AgMg(110) in contact with Ga2O3(0001) (corundum structure) by ML-r²SCAN+rVV10 with HSE06 band edges => electron barrier 0.60 eV
Pd4AgAu3 (C2) by ML-r²SCAN+D4 => shear modulus 43.1 GPa
NiAl(110) on AlF3(01−12) (rhombohedral trifluoride structure) by ML-r²SCAN+rVV10 (remark: this method failed a lab check) => work of separation 0.41 J/m²
La4CeN5 (I4) by ML-DFT (r2SCAN) => bulk modulus 117 GPa
Si3Ge channel with an amorphous Hf0.9Al0.1O1.95 dielectric by ML-r²SCAN with hybrid band edges (remark: a learned potential made the glass; this method failed a lab check) => electron barrier 1.87 eV
CoSi2Bi (P-3m1) by ML-r²SCAN+rVV10 => shear modulus 29.0 GPa
Zn(0001) in contact with CaO(110) (rock salt structure) by ML-r²SCAN+rVV10 with HSE06 band edges => electron barrier 1.87 eV
Cmcm Y3Ge4(001) on R-3m Sb2Te3(0001) by ML-r²SCAN+rVV10 (remark: this method failed a lab check) => work of separation 0.98 J/m²